Rough figures, taken from calculations and perturbed at random

hafnium dioxide (space group No. 14), S$_\text{i}$ migration, monoclinic, q = -2
functional: approximate DFT-r2SCAN
remark: r2SCAN's barrier changed by +0.62 eV from the smaller supercell to the larger, so it may not be converged in the cell's size; The r2SCAN search in 240 sites also met a path whose top is at only about 1.2 eV
migration barrier (within the (1 0 0) plane): 1.91 eV